Values estimated by a neural network for possibly hypothetical materials

[ML-r²SCAN] Y2Fe2In (Immm, No. 71): resistivity–mean free path product along the best axis = 19 ×10⁻¹⁶ Ω m²
[ML-r²SCAN] WNiP8 (P-31c): resistivity–mean free path product along the best axis = 52 ×10⁻¹⁶ Ω m²
[ML-r²SCAN] Y5Te (Cm): resistivity–mean free path product along the best axis = 34 ×10⁻¹⁶ Ω m²
[ML-r²SCAN] Ag2N5Ga5 (C2/m, No. 12): resistivity–mean free path product along the best axis = 35 ×10⁻¹⁶ Ω m²